Estimates, from a fitted model

# ML-estimated band gap energy [eV]; ML-estimated enthalpy of formation [eV per atom]
KCl₀.₉Br₀.₁ | 8.0 -2.2
BaK₂SnS₄ | 3.3 -1.5
H₂AuC₂INF₃ | 2.6 -0.64
InCuTeS | 1.2 -0.45
EuBSe₀.₀₂S₂.₉₈ | 1.6 -1.4
CaMgSi₁.₆Ge₀.₄O₆ | 6.8 -3.2
In₀.₉₇Ni₀.₀₃TaO₄ | 4.7 -2.7
Ba₂RhNbO₆ | 1.9 -2.7
Sr3Sc3Ga5Se3S12 | 2.5 -1.6
RuP₀.₀₈As₁.₉₂ | 0.8 -0.38
Sr0.6Ba0.4Mg2As2 | 1.6 -1.1
Sr₅.₆₀₄₉Ba₂.₄₀₂₁Ge₂.₀₄₃Bi₇.₉₄₉Se₂₄ | 0.76 -1.1
K₁.₆Cs₀.₄La₂Sb₂S₉ | 2.2 -1.3
Cu₂GeS₂.₃₆Se₀.₆₄ | 1.5 -0.36
AlKGeO₄ | 6.0 -2.6
K₂SiTeI₂Br₈ | 2.1 -0.9
Mn8Sb5O15F | 3.0 -1.8
RbSiPO₅ | 7.6 -2.8
Bi4Cl3I0.49Br0.51O4 (P4/nmm) | 2.5 -1.3
La₄Si₃Te₆O₆ | 2.0 -2.3
Li₂Dy₂Mo₃O₁₃ | 3.6 -2.6
Ga4O7 | 4.7 -2.2
As₀.₉₅P₀.₀₅ | 0.70 0.01
Ba₂Sb₂S₅ | 2.1 -1.3